Predictions of a model fitted to DFT for known or invented materials (not first-principles results).

formula & space group & system & method & result \\
\hline
tetragonal BaInGaO$_{4}$ & P4/nbm, #125 & - & ML-r2SCAN meta-GGA & average LTC at 300 K excluding isotope scattering, from r2SCAN Boltzmann transport calculations 4 W/(m K) \\
Co2P3O10 & P-1 & at 300 K & ML-r2SCAN+U & phonon thermal conductivity of the isotopically pure crystal 2.4 W/(m K) \\